Surrogate-model predictions

Within surrogate DFT (r2SCAN), nitrogen-vacancy-assisted migration of nitrogen-site germanium in WC-type tantalum(III) nitride (P-6m2, hexagonal) is found to have a migration barrier of 4.5 eV.

A $\mathrm{As_{Hf}}$-$\mathrm{P_{Hf}}$ pair in hafnium dioxide (Pca2$_1$, orthorhombic) was studied in ML-hybrid DFT (HSE06) (remark: shallow levels aren't counted), where its transition level above valence band (+2/0) equals 3.25 eV.

Mn on Al's site next to Sn on Al's site in wurtzite AlN (P63mc) was studied in surrogate hybrid DFT (HSE06), where its binding energy (positive if they attract) (Mn_Al(0) + Sn_Al(+1) → Mn_Al–Sn_Al(+1)) equals 0.09 eV.

Within ML-estimated hybrid DFT (HSE06), a $\mathrm{C_{O}}$-$\mathrm{Sc_{La}}$ pair in rhombohedral lanthanum aluminum oxide (R-3c, rhombohedral) (remark: shallow levels aren't counted) is found to have a transition level above valence band (+2/0) of 2.87 eV.

A $\mathrm{Ag_{C}}$-$\mathrm{Lu_{C}}$ pair in 4H-carborundum was studied in ML-hybrid DFT (HSE06), where its binding energy (positive if they attract) (Ag_C(0) + Lu_C(+1) → Ag_C–Lu_C(+1)) equals 2.14 eV.

In on Hf's site next to P on O's site in HfZrO4 (Pc) (an ordered alloy) was studied in ML-hybrid DFT (HSE06), where its binding energy (positive if they attract) (In_Hf(-1) + P_O(+5) → In_Hf–P_O(+4)) equals 1.64 eV.

$\mathrm{C_{i}}$ diffusion in α-quartz germanium oxide (P3$_1$21, trigonal) (q = +4) was studied in ML-estimated DFT (r2SCAN), where its migration barrier equals 1.31 eV.

Within ML-estimated hybrid DFT (HSE06), a $\mathrm{C_{O}}$-$\mathrm{Zn_{Cu}}$ pair in dicopper oxide (Pn-3m, cubic) is found to have a binding energy (positive if they attract) (C_O(-1) + Zn_Cu(0) → C_O–Zn_Cu(-1)) of 1.44 eV.

Within ML-estimated hybrid DFT (HSE06), a $\mathrm{B_{In}}$-$\mathrm{Ti_{In}}$ pair in bixbyite indium sesquioxide (Ia-3, cubic) is found to have a binding energy (positive if they attract) (B_In(+1) + Ti_In(+1) → B_In–Ti_In(+2)) of 0 eV.

Within ML-estimated hybrid DFT (HSE06), zirconium-vacancy-assisted migration of zirconium-site beryllium in monoclinic zirconium oxide (P2$_1$/c, monoclinic) (q = -6) is found to have a migration barrier of 1.85 eV.

$\mathrm{W_{i}}$ diffusion in garnet Y$_3$Al$_5$O$_{12}$ (Ia-3d, cubic) (q = +6) was studied in ML-hybrid DFT (HSE06), where its migration barrier equals 2.1 eV.

A $\mathrm{B_{Si}}$-$\mathrm{V_{Si}}$ pair in beta-trisilicon tetranitride (P6$_3$/m, hexagonal) was studied in ML-hybrid DFT (HSE06) (remark: shallow levels aren't counted), where its transition level above valence band (-3/-4) equals 3.55 eV.

A $\mathrm{As_{N}}$-$\mathrm{Mn_{i}}$ pair in gallium mononitride was studied in estimated hybrid DFT (HSE06) (remark: shallow levels aren't counted), where its transition level above valence band (+1/0) equals 2.44 eV.

Within surrogate hybrid DFT (HSE06), a $\mathrm{Be_{Mo}}$-$\mathrm{Sb_{Mo}}$ pair in 2H-molybdenum(IV) sulfide (remark: shallow levels aren't counted) is found to have a transition level above valence band (-1/-2) of 0.77 eV.

Within ML-estimated hybrid DFT (HSE06), Sc on Y's site next to interstitial Li in cubic Y2O3 (Ia-3) is found to have a binding energy (positive if they attract) (between neutral defects) of 0.47 eV.

Within ML-hybrid DFT (HSE06), a $\mathrm{F_{O}}$-$\mathrm{Co_{i}}$ pair in C-type scandium(III) oxide (remark: shallow levels aren't counted) is found to have a transition level above valence band (+3/+2) of 2.43 eV.